Surrogate-model predictions for real and hypothetical materials (not simulated directly).

ML-r2SCAN meta-GGA run on Sn2Al2Mg in #129 finished: interband ε2 at 3 eV = 17.7
ML-r2SCAN meta-GGA run on La3Os8B6 in R-3 finished: interband ε2 at 3 eV = 16.0
ML-r2SCAN meta-GGA run on Zn7Ir22Nb7 in #12 finished: interband ε2 at 3 eV = 29.1
ML-r2SCAN meta-GGA run on Cu6PtNi in #123 finished: interband ε2 at 3 eV = 9.8
ML-r2SCAN meta-GGA run on Al2CrW in #99 finished: interband ε2 at 3 eV = 27.1
ML-r2SCAN meta-GGA run on RuMo2V4Mn7Li in #139 finished: interband ε2 at 3 eV = 21.6
ML-r2SCAN+rVV10 run on La6PSe3S2 in #12 finished: interband ε2 at 3 eV = 2.83
ML-r2SCAN meta-GGA run on Al3PtCa in #63 finished: interband ε2 at 3 eV = 11.8
ML-r2SCAN meta-GGA run on IrNiCo2 in #139 finished: interband ε2 at 3 eV = 16.7
ML-r2SCAN meta-GGA run on Ir2Sc3Ge4 in #164 finished: interband ε2 at 3 eV = 14.9
ML-r2SCAN meta-GGA run on Ti2NiCa in #63 finished: interband ε2 at 3 eV = 12.6
ML-r2SCAN meta-GGA run on Pt3Sn2Ti3 in #71 finished: interband ε2 at 3 eV = 16.8
ML-r2SCAN+rVV10 run on Ba22Y12Sb9P6N8 in Amm2 finished: interband ε2 at 3 eV = 9.2
ML-r2SCAN meta-GGA run on CaRhGe3 in I4mm finished: interband ε2 at 3 eV = 13.4
ML-r2SCAN meta-GGA run on LiRhAsGa in #119 finished: interband ε2 at 3 eV = 13.3
ML-r2SCAN meta-GGA run on BaPdIn in P213 finished: interband ε2 at 3 eV = 8.0
ML-r2SCAN meta-GGA run on Pd6CaSb in #123 finished: interband ε2 at 3 eV = 11.9
ML-r2SCAN meta-GGA run on Ba3Cu8Si8Ag in #12 finished: interband ε2 at 3 eV = 11.7
ML-r2SCAN+rVV10 run on Ta16Ba6As2S35 in #123 finished: interband ε2 at 3 eV = 5.98
ML-r2SCAN+rVV10 run on Y2GeSe in #166 finished: interband ε2 at 3 eV = 8.2
ML-r2SCAN meta-GGA run on VCr9BPd6 in #187 finished: interband ε2 at 3 eV = 17.3
ML-r2SCAN meta-GGA run on Sc4N3 in #166 finished: interband ε2 at 3 eV = 3.36
ML-r2SCAN meta-GGA run on CoHf3 in #223 finished: interband ε2 at 3 eV = 15.0
ML-r2SCAN meta-GGA run on Cu3Ba2P4 in #164 finished: interband ε2 at 3 eV = 8.3
ML-r2SCAN meta-GGA run on AgCu2 in #140 finished: interband ε2 at 3 eV = 5.65
ML-r2SCAN+rVV10 run on LaYSbS in R3m finished: interband ε2 at 3 eV = 8.3
ML-r2SCAN meta-GGA run on ZnNiCa in #62 finished: interband ε2 at 3 eV = 8.7
ML-r2SCAN meta-GGA run on Rh7NiMg4YLa7 in #217 finished: interband ε2 at 3 eV = 14.6
ML-r2SCAN meta-GGA run on Ga3PtLa in #119 finished: interband ε2 at 3 eV = 12.5
ML-r2SCAN meta-GGA run on Ga2Sr3Mg4 in #12 finished: interband ε2 at 3 eV = 7.40
ML-r2SCAN meta-GGA run on GaPt8Pd2 in #12 finished: interband ε2 at 3 eV = 11.6
ML-r2SCAN meta-GGA run on Zn2GdBaGe2 in #111 finished: interband ε2 at 3 eV = 13.2